Properties predicted by machine learning for known or invented materials (not calculations).

Within ML-HSE06 hybrid DFT, Ca2PbLa2O4(BO3)2 (#14) is found to have a predicted band-gap energy of 3.48 eV.

Within ML-HSE06 hybrid DFT, SrCaLa2Pt (#123) is found to have a predicted band-gap energy of 0.00 eV.

MgZn7O8 (P3m1) was studied in ML-G0W0 with spin-orbit coupling, where its predicted band-gap energy equals 3.25 eV.

Y3O3TeF (#129) was studied in ML-HSE06 hybrid DFT, where its predicted band-gap energy equals 1.81 eV.